Output of a DFT surrogate for possibly hypothetical materials (not first-principles results)

When single-layer PbI$_{2}$ supported on ZrSiTe is calculated with ML-r²SCAN+rVV10, the rigid work of separation is 0.19 J m-2. We ran ML-r²SCAN+rVV10 on single-layer HfS$_{2}$ supported on Cr(110) and found that its rigid work of separation is 2.41 J m-2. When single-layer SnSe$_{2}$ supported on Al(110) is calculated with ML-r²SCAN+rVV10, the rigid work of separation is 5.99 J m-2. We ran ML-r²SCAN+rVV10 on single-layer ZrSe$_{2}$ supported on HfN(100) and found that its rigid work of separation is 1.79 J m-2.